Estimates from a network trained on simulations for possibly hypothetical materials (not first-principles results).

We ran ML-r2SCAN + spin-orbit coupling on Cs2SrBe2F8 (space group R-3m) and found that its conduction-band spin splitting is 0.0 meV.

When rhombohedral RbLiPb2Cl6 (space group R3) is calculated with ML-r2SCAN + spin-orbit coupling, the conduction-band spin splitting is 157.3 meV.

We ran ML-r2SCAN + spin-orbit coupling on trigonal LiRbTe2As2 (space group P3m1) and found that its conduction-band spin splitting is 13.2 meV.

When Cs2Ag2ZrTe4 (space group C222) is calculated with ML-r2SCAN + spin-orbit coupling, the conduction-band spin splitting is 0.0 meV.

We ran ML-r2SCAN + spin-orbit coupling on BaLuGe4N7 (space group P63mc) and found that its conduction-band spin splitting is 0.0 meV.

When orthorhombic Rb2LiVO4 (space group Cmc2_1) is calculated with ML-r2SCAN + spin-orbit coupling, the conduction-band spin splitting is 0.0 meV.

When orthorhombic MnInGaAlO6 (space group Pna2_1) is calculated with ML-r2SCAN + spin-orbit coupling, the conduction-band spin splitting is 0.0 meV.

We ran ML-r2SCAN + spin-orbit coupling on cubic Rb3SbO3 (space group P2_13) and found that its conduction-band spin splitting is 1.6 meV.

When Ba2MgSbAs (space group P21/m) is calculated with ML-r2SCAN + spin-orbit coupling, the conduction-band spin splitting is 0.0 meV.

We ran ML-r2SCAN + spin-orbit coupling on Zn2SiO4 (space group R-3) and found that its conduction-band spin splitting is 0.0 meV.

We ran ML-r2SCAN + spin-orbit coupling on rhombohedral Cs14Pt3Se2Cl9F7 (space group R3m) and found that its conduction-band spin splitting is 0.3 meV.

When triclinic AuBr7 (space group P-1) is calculated with ML-r2SCAN + spin-orbit coupling, the conduction-band spin splitting is 0.0 meV.

When orthorhombic CuScSnS3 (space group Pnma) is calculated with ML-r2SCAN + spin-orbit coupling, the conduction-band spin splitting is 0.0 meV.

We ran ML-r2SCAN + spin-orbit coupling on monoclinic Sr8VIn8S19O2 (space group Cm) and found that its conduction-band spin splitting is 0.0 meV.

We ran ML-r2SCAN + spin-orbit coupling on monoclinic Ba6SeS5 (space group C2/m) and found that its conduction-band spin splitting is 0.0 meV.

When BaNb2Te4 (space group Pbcm) is calculated with ML-r2SCAN + spin-orbit coupling, the conduction-band spin splitting is 0.0 meV.